Estimates, from a fitted model

# ML-estimated dielectric constant; ML-estimated electronic dielectric constant
Mo3O16Rb2Te3 | 20.8 4.29
BaCa5Si3WO15 | 12.8 3.13
Cs₃N (Pm3̄m, No. 221) | 11.1 5.6
Mn₁.₂₄Sc₁.₇₆Se₄ | 14.9 7.3
Sm₂Se₂CdO₂ | 15.8 5.7
Ho2MnSnO6 | 15.6 3.94
RbP₃O₈ | 5.8 2.35
Cr1.75Bi0.25S3O12 | 7.6 3.11
Na₀.₂₅K₀.₇₅F | 5.7 1.85
MnTi₂O₅ (C2/c, No. 15) | 23.8 5.1
GdTaTiMoO8 | 33.5 5.5
KMoV3O11 | 17.8 4.58
BeAlGeS₅H | 7.4 4.77
GdTiTaS6 (Pnma) | 38.7 11.0
LuScO3 | 24.1 4.16
Rb1.44Mn2.43Ti5.57O16 | 25.2 4.99